Estimates, from a fitted model

For each compound: ML-estimated θ_D [K]; ML-estimated formation enthalpy [eV atom⁻¹]; ML-estimated compression modulus [GPa]
CsCdP is 190 -0.46 25.6
Dy3Cu3Sb4 is 280 -0.81 82
ZrV is 210 -0.05 109
Sr0.2Ba0.93Fe is 140 0.14 19.4
GdCrSn3 is 210 -0.40 67
NdHfZr is 200 -0.07 63
As4O2Pd2Ti2Zr is 280 -1.31 118
Cu3Au5 (P4/mmm) is 210 -0.06 166
Pd0.9Pt0.1 (Fm-3m) is 270 -0.03 205
orthorhombic Re3Ge6.79Ga0.21 (Cmcm, orthorhombic) is 430 -0.05 174
TiB5IO11 is 480 -2.46 63
TbBe13 is 900 -0.18 115
cubic Ca3Fe1.8Co0.2Ge3O12 (Ia-3d, cubic) is 600 -2.43 147
tetragonal Al3FeNi4 (I4/mcm, tetragonal) is 430 -0.49 156
Sb0.51As1.49Pd is 290 -0.37 126
La6Yb23 is 120 -0.06 17.7
BaNiBi2O5 is 250 -1.68 65
TiGeO4 is 680 -2.60 215
LaIr3Si2 is 380 -0.95 200
ErFe2CB2 is 480 -0.46 178
TbAg4Au is 200 -0.30 103
LuNiAs2 is 260 -0.86 104
orthorhombic DyFeB2 (Pnma, orthorhombic) is 520 -0.56 168
YbLaCu4 is 200 -0.20 65
Zr9Ge4 is 390 -0.82 123
Cr3Co is 530 0.04 205
Mg2CuPd5C2 is 230 -0.25 141
VSe3 is 210 -0.62 40.8
HfH4C2 is 410 -0.32 61
Ti2In3 is 300 -0.26 92
As0.01P0.99 is 300 -0.03 25.6
SnPbPd2 is 190 -0.46 98